Estimated by a model fitted to DFT

| crystal | theory | remark | ideal work of separation [J m⁻²] |
|---|---|---|---|
| hexagonal YB2(10-10) with a CsCl-type TmTl(111) overlayer | ML-r2SCAN+rVV10 | - | 3.25 |
| hexagonal ScAl3C3(0001) with a cubic CdF2(111) overlayer | ML-r2SCAN+rVV10 | - | 1.73 |
| α-B6O(01-12) with a HfO2(010) [Pbca] overlayer | ML-r2SCAN+rVV10 | - | 3.5 |
| cubic Tl2PtCl6(111) with a rhombohedral KSmS2(0001) overlayer | ML-r2SCAN+rVV10 | - | 0.43 |
| tetragonal LaCuOSe(102) with a tetragonal TaP(001) overlayer | ML-r2SCAN+rVV10 | this method failed a lab check: work of separation | 2.18 |
| L12 NbIr3(111) with a cubic ScAl3(100) overlayer | ML-r2SCAN+rVV10 | - | 4.63 |
| R-3m PdCoO2(01-12) on I-42d AgInS2(110) | ML-r2SCAN+rVV10 | this method failed a lab check: work of separation | 0.8 |
| zircon-type NbBO4(100) with a cubic SnF3(111) overlayer | ML-r2SCAN+rVV10 | - | 0.68 |
| hexagonal Cr2AlC(0001) with a cubic YSe(100) overlayer | ML-r2SCAN+rVV10 | - | 2.14 |
| I4/mmm Pt2Si(100) on Pm-3m Ti3InN(100) | ML-r2SCAN+rVV10 | - | 3.38 |
| tetragonal FePt(001) with a fcc Rh(111) overlayer | ML-r2SCAN+rVV10 | - | 5.11 |
| orthorhombic MgTe2O5(001) with a trigonal HfTe2(0001) overlayer | ML-r2SCAN+rVV10 | this method failed a lab check: work of separation | 0.24 |
| Pm-3m CoAl(110) on R-3c LaCuO3(11-20) | ML-r2SCAN+rVV10 | - | 3.8 |
| orthorhombic GdAlO3(001) with a tetragonal CuInS2(110) overlayer | ML-r2SCAN+rVV10 | - | 1.4 |
| cubic NdSe(100) with an orthorhombic SrNbO3(010) overlayer | ML-r2SCAN+rVV10 | - | 2.43 |
| orthorhombic Ca2Ge(001) with a tetragonal CaHI(001) overlayer | ML-r2SCAN+rVV10 | - | 0.33 |
| La(001) coating on ZrO2(001) (baddeleyite type) | ML-r2SCAN+rVV10 | this method failed a lab check: a work of adhesion's change between two substrates | 1.94 |
| Fm-3m Au(100) on Fdd2 Au2O3(110) | ML-r2SCAN+rVV10 | this method failed a lab check: work of separation | 2.35 |
| Y(0001) coating on fluorite-type BaF2(110) | ML-r2SCAN+rVV10 | this method failed a lab check: a work of adhesion's change between two substrates | 0.83 |
| hexagonal ZnO(10-10) with a stannite Cu2CdSnTe4(001) overlayer | ML-r2SCAN+rVV10 | - | 0.63 |
| tetragonal Mo3B2(110) with a body-centered tetragonal In(001) overlayer | ML-r2SCAN+rVV10 | - | 2.96 |
| P-3m1 PtTe2(0001) on Pnma PtSi(011) | ML-r2SCAN+rVV10 | - | 1.01 |
| rhombohedral NaInS2(10-11) with a cubic ZrC(100) overlayer | ML-r2SCAN+rVV10 | this method failed a lab check: work of separation | 0.53 |
| tetragonal Zr2Si(001) with a hexagonal Hf(0001) overlayer | ML-r2SCAN+rVV10 | - | 3.65 |
| tetragonal Ta2Si(211) with a MAX-phase Ti2AlN(0001) overlayer | ML-r2SCAN+rVV10 | - | 4.97 |
| pyrochlore Bi2Ru2O7(110) with a perovskite Ti3AlN(110) overlayer | ML-r2SCAN+rVV10 | - | 5.65 |
| Tl(0001) coating on rock salt-type VC(001) | ML-r2SCAN+rVV10 | this method has passed no lab check, and failed one on pairs that react | 1.04 |
| tetragonal PdHg(110) with a cubic CoSi2(110) overlayer | ML-r2SCAN+rVV10 | - | 2.56 |
| Cu3Au(111) coating on aluminium diboride-type YB2(10−11) | ML-r2SCAN+rVV10 | this method has passed no lab check, and failed one on pairs that react | 2.8 |
| hcp Os(0001) with a rhombohedral MoB2(10-14) overlayer | ML-r2SCAN+rVV10 | - | 4.37 |
| P-3m1 Ta2C(0001) on I4/mmm Na2HgO2(001) | ML-r2SCAN+rVV10 | this method failed a lab check: work of separation | 0.4 |
| monoclinic Cu2GeS3(010) with an orthorhombic Sr2SnS4(100) overlayer | ML-r2SCAN+rVV10 | - | 0.72 |